- Sr₆P₃N (R3̄, no. 148): ML-r2SCAN and r2SCAN+rVV10 electronic polarizability αe 45.0 Å³ per formula unit
- SrZr₂Fe₇Ge₂BRu₂ (P4/mmm, no. 123): ML-r²SCAN ratio of absorption cross-section to particle volume for a small sphere suspended in water at wavelengths of 400 to 700 nm 13.9 μm²/μm³
- Os₃Ag₁₄Zn₂₈Mg₇Th₄ (Cm, no. 8): ML-r²SCAN E_coh 2.67 eV per atom
- C₁₄H₁₆P₂S₂ (P2₁/c, no. 14): ML-r2SCAN+rVV10 shifted to the HSE06 gap Abbe number Vd 18.1
- GeO₅Te (Cc, no. 9): ML-r2SCAN shifted to the HSE06 gap Abbe number Vd 27.9
- Sc₆Cu₄SbIr₆ (P1̄, no. 2): ML-r²SCAN λ at the reflectance dip 470 nm
- Hg0.25Mg0.75Te/Cd0.125Mg0.875Te on CdTe(001): ML-HSE06+SOC estimated band gap Eg of Hg₀.₂₅Mg₀.₇₅Te 1.80 eV
- Fe₂Cr₆Al₆Ca₃N₃ (Cmcm, no. 63): ML-r²SCAN longitudinal sound velocity 6.89 km s⁻¹
- Ba₆P₃S₅N₇ (C2/m, no. 12): ML-r2SCAN+rVV10 hole DOS effective mass 3.46 m0
- Ni2Pt9S6 (P-62m): ML-r²SCAN transverse acoustic velocity 1.85 km s⁻¹
- BaSi8Ir3Pt4 (Cm): ML-r²SCAN mass density 10.8 g/cm³
- Ra₄MgC₄N₈F₂ (P2₁/c, no. 14): ML-r²SCAN phonon cutoff frequency 2183 cm⁻¹
- GaIn₂Ru₃ (Cmmm, no. 65): ML-r²SCAN figure of merit ρλ along the optimal transport axis 7.4 ×10⁻¹⁶ Ω m²
- MgCa₂S₃ (P6̄2m, no. 189): ML-r2SCAN shifted to the HSE06 gap photon energy at which the direct absorption coefficient reaches 1 μm⁻¹ 4.10 eV
- Al₃FeBa₂O₈ (P1, no. 1): ML-r2SCAN+U and HSE06 max. longitudinal piezo coefficient d 13.2 pC/N
- SnCu₃BiS₄ (Pbca, no. 61): ML-r2SCAN+rVV10 shifted to the HSE06 gap photon energy at which the direct absorption coefficient reaches 10 μm⁻¹ 2.12 eV